According to ML-r2SCAN meta-GGA, tetragonal Sr10Ge3C2O20 (P4/nmm, no. 129) has an estimated band gap Eg of 3.60 eV.